# A fitted model's guesses for real and hypothetical materials (not simulated directly)

[ML-r2SCAN+rVV10 with HSE06 band edges] Im-3m Na(110) on R-3m Ge4As2Te7(0001) (remark: this method failed a lab check): electron barrier = -0.2 eV
[ML-r2SCAN+rVV10 with HSE06 band edges] Ti5Te4(110) deposited on Sr3GeO(010) (remark: this method failed a lab check): electron barrier = 0.8 eV
[ML-r2SCAN+rVV10 with HSE06 band edges] P63/mmc Tc(0001) on Pmn21 Te2SO7(010) (remark: this method failed a lab check): electron barrier = 1.3 eV
[ML-r2SCAN+rVV10 with HSE06 band edges] P63/mmc NiSb(10-10) on P63mc CdS(10-10) (remark: this method failed a lab check): electron barrier = 0.6 eV
[ML-r2SCAN+rVV10 with HSE06 band edges] Ir3Ge7(110) deposited on TlCl(110) (remark: this method failed a lab check): electron barrier = 0.4 eV
[ML-r2SCAN+rVV10 with HSE06 band edges] PrMg(111) deposited on SiC(110) (F-43m) (remark: this method failed a lab check; 4f levels left out): electron barrier = 0.6 eV
[ML-r2SCAN+rVV10 with HSE06 band edges] Ti(10-11) deposited on Bi2MoO6(100) (remark: this method failed a lab check): electron barrier = 0.2 eV
[ML-r2SCAN+rVV10 with HSE06 band edges] TiN(100) deposited on IrSb3(110) (remark: this method failed a lab check): electron barrier = 0.9 eV
[ML-r2SCAN+rVV10 with HSE06 band edges] Zr2Ni(101) deposited on KF(100) (remark: this method failed a lab check): electron barrier = 1.1 eV
[ML-r2SCAN+rVV10 with HSE06 band edges] TaB2(10-12) deposited on BaI2(100) (remark: this method failed a lab check): electron barrier = 1.1 eV
[ML-r2SCAN+rVV10 with HSE06 band edges] K(111) deposited on ZrSe2(0001) (remark: this method failed a lab check): electron barrier = 0.2 eV
[ML-r2SCAN+rVV10 with HSE06 band edges] NiAs(10-10) deposited on CaO(100) (remark: this method failed a lab check): electron barrier = 3.9 eV
[ML-r2SCAN+rVV10 with HSE06 band edges] Cr5B3(001) deposited on RbNdS2(10-14) (remark: this method failed a lab check; 4f levels left out): electron barrier = 0.4 eV
[ML-r2SCAN+rVV10 with HSE06 band edges] NiAs(10-10) deposited on SrTiN2(001) (remark: this method failed a lab check): electron barrier = 1.2 eV
[ML-r2SCAN+rVV10 with HSE06 band edges] Co2AlSi2(11-20) deposited on cubic ZnS(110) (remark: this method failed a lab check): electron barrier = 1.2 eV
[ML-r2SCAN+rVV10 with HSE06 band edges] TaO2(100) deposited on ZnSiAs2(100) (remark: this method failed a lab check): electron barrier = 1.1 eV
[ML-r2SCAN+rVV10 with HSE06 band edges] P6/mmm AlB2(0001) on Ia-3 Gd2O3(110) (remark: this method failed a lab check; 4f levels left out): electron barrier = 1.6 eV
[ML-r2SCAN+rVV10 with HSE06 band edges] RuAl(100) deposited on Y3Al5O12(110) (remark: this method failed a lab check): electron barrier = 2.4 eV
[ML-r2SCAN+rVV10 with HSE06 band edges] Pmn21 WTe2(001) on Pbca PdSe2(001) (remark: this method failed a lab check): electron barrier = 0.3 eV
[ML-r2SCAN+rVV10 with HSE06 band edges] NbB(010) deposited on ZnSiAs2(100), coincidence cell 2 (remark: this method failed a lab check): electron barrier = 1.2 eV
[ML-r2SCAN+rVV10 with HSE06 band edges] Pd(111) deposited on CuGaO2(01-12) (remark: this method failed a lab check): electron barrier = 1.2 eV
[ML-r2SCAN+rVV10 with HSE06 band edges] TaN(10-10) (P-62m) deposited on Ca3BiN(100) (remark: this method failed a lab check): electron barrier = 0.7 eV
[ML-r2SCAN+rVV10 with HSE06 band edges] Cmcm YGe3(001) on R-3m LaCuO2(01-12) (remark: this method failed a lab check): electron barrier = 1.3 eV
[ML-r2SCAN+rVV10 with HSE06 band edges] Fe4N(110) deposited on Rb3AuO(110) (remark: this method failed a lab check): electron barrier = 0.0 eV